P-1 CaGe2O5(100) on Fm-3m SrF2(111), fit 2 was studied in ML-r2SCAN+rVV10 (remark: this method failed a lab check), where its W_sep equals 0.8 J/m².